Surrogate-model predictions:

[ML-r2SCAN meta-GGA] PdZrNi2Sb2 (space group I-42d): binding energy of the hole polaron = 5.1 meV
[ML-r2SCAN meta-GGA] KMgCo2(BO3)2F (space group P-31c, trigonal), at T = 300 K: lattice thermal conductivity along [001] = 1.87 W/m-K
[ML-r2SCAN meta-GGA] Pt4NbCo3 (space group Pmmm): real dielectric function ε1(633 nm) = 3.7
[ML-r2SCAN meta-GGA] Y2AuSc (space group Cm, monoclinic): R at λ = 650 nm = 53.7 %